Estimated by a model fitted to DFT

compound & space group & system & functional & result \\
\hline
monoclinic HfO2 & - & Mn-Na pair (Mn_i–Na_i) & ML-estimated HSE06 hybrid DFT & complex binding energy ((Mn_i-Na_i)^{2+} formed from Mn_i^{1+} + Na_i^{1+}, energy cost of separating the pair) -0.03 eV \\
wurtzite AlN & P63mc & interstitial Co next to interstitial O & ML-HSE06 hybrid DFT & complex binding energy ((Co_i-O_i)^{1+} formed from Co_i^{1+} + O_i^{0}, energy cost of separating the pair) 1.02 eV \\
zinc-blende ZnS & F-43m & C on S's site next to a vacancy of Zn & ML-predicted HSE06 hybrid DFT & complex binding energy (neutral pair from neutral constituents, energy cost of separating the pair) 2.27 eV \\
romarchite (SnO) & - & In-Li pair (In_Sn–Li_i) & surrogate HSE06 hybrid DFT & complex binding energy ((In_Sn-Li_i)^{0} formed from In_Sn^{1-} + Li_i^{1+}, energy cost of separating the pair) 0.3 eV \\
α-Al2O3 & R-3c & In-Mn pair (In_Al–Mn_i) & estimated HSE06 hybrid DFT & complex binding energy (neutral pair from neutral constituents, energy cost of separating the pair) 0.37 eV \\
Ge & - & Sb-K pair (Sb_Ge–K_i) & ML-HSE06 hybrid DFT & complex binding energy (n-type limit, EF = Ec, energy cost of separating the pair) -0.07 eV \\
4H-SiC & P63mc & P on C's site next to interstitial Fe & ML-HSE06 hybrid DFT & complex binding energy ((P_C-Fe_i)^{2+} formed from P_C^{1+} + Fe_i^{1+}, energy cost of separating the pair) -0.51 eV \\
wurtzite GaN & P63mc & Mg on Ga's site next to interstitial Fe & estimated HSE06 hybrid DFT & complex binding energy ((Mg_Ga-Fe_i)^{1+} formed from Mg_Ga^{1-} + Fe_i^{2+}, energy cost of separating the pair) 1.46 eV \\
Si & - & In-N pair (In_Si–N_i) & estimated HSE06 hybrid DFT & complex binding energy (p-type limit, EF = Ev, energy cost of separating the pair) 0.95 eV \\
c-BN & - & Y-vacancy pair (Y_B–V_N) & ML-predicted HSE06 hybrid DFT & complex binding energy ((Y_B-V_N)^{0} formed from Y_B^{0} + V_N^{0}, energy cost of separating the pair) 3.78 eV \\
zinc-blende ZnSe & F-43m & F on Se's site next to Ta on Zn's site & surrogate HSE06 hybrid DFT & complex binding energy (neutral pair from neutral constituents, energy cost of separating the pair) 1.2 eV \\
GaP & - & vacancy-Co pair (V_P–Co_i) & ML-HSE06 hybrid DFT & complex binding energy ((V_P-Co_i)^{0} formed from V_P^{1-} + Co_i^{1+}, energy cost of separating the pair) 1.58 eV \\
cubic BAs & F-43m & Ge on B's site next to interstitial K & estimated HSE06 hybrid DFT & complex binding energy ((Ge_B-K_i)^{2+} formed from Ge_B^{1+} + K_i^{1+}, energy cost of separating the pair) -0.4 eV \\
zincblende SiGe & - & Pd-Sc pair (Pd_Ge–Sc_Si), long-range-ordered alloy & ML-estimated HSE06 hybrid DFT & complex binding energy ((Pd_Ge-Sc_Si)^{0} formed from Pd_Ge^{1+} + Sc_Si^{1-}, energy cost of separating the pair) 0.83 eV \\
C & Fd-3m & Bi on C's site next to interstitial O & estimated HSE06 hybrid DFT & complex binding energy (EF = Ev + Eg/2, energy cost of separating the pair) 1.13 eV \\
MgO & - & N-Zn pair (N_O–Zn_Mg) & estimated HSE06 hybrid DFT & complex binding energy (n-type limit, EF = Ec, energy cost of separating the pair) 0.24 eV \\
monoclinic Ga2O3 & - & S-N pair (S_O–N_i) & ML-estimated HSE06 hybrid DFT & complex binding energy (n-type limit, EF = Ec, energy cost of separating the pair) 0.03 eV \\
fluorite CaF2 & - & Se-Si pair (Se_F–Si_Ca) & ML-HSE06 hybrid DFT & complex binding energy ((Se_F-Si_Ca)^{2+} formed from Se_F^{0} + Si_Ca^{2+}, energy cost of separating the pair) 1.64 eV \\
quartz-type GeO2 & - & Mn-O pair (Mn_i–O_i) & estimated HSE06 hybrid DFT & complex binding energy ((Mn_i-O_i)^{2+} formed from Mn_i^{2+} + O_i^{0}, energy cost of separating the pair) 0.8 eV \\
monoclinic ZrO2 & P21/c & C on O's site next to In on Zr's site & ML-estimated HSE06 hybrid DFT & complex binding energy (neutral pair from neutral constituents, energy cost of separating the pair) 3.12 eV \\
beta-Si3N4 & - & Ba-N pair (Ba_Si–N_i) & ML-estimated HSE06 hybrid DFT & complex binding energy ((Ba_Si-N_i)^{1-} formed from Ba_Si^{1-} + N_i^{0}, energy cost of separating the pair) 2.16 eV \\
AlAs & - & Fe-Zr pair (Fe_Al–Zr_Al) & ML-HSE06 hybrid DFT & complex binding energy (p-type limit, EF = Ev, energy cost of separating the pair) 0.1 eV \\
low quartz (SiO2) & - & F-Li pair (F_O–Li_i) & estimated HSE06 hybrid DFT & complex binding energy (neutral pair from neutral constituents, energy cost of separating the pair) 4.28 eV \\
cubic Sc2O3 & Ia-3 & W-Be pair (W_Sc–Be_i) & surrogate HSE06 hybrid DFT & complex binding energy ((W_Sc-Be_i)^{3+} formed from W_Sc^{1+} + Be_i^{2+}, energy cost of separating the pair) -0.16 eV \\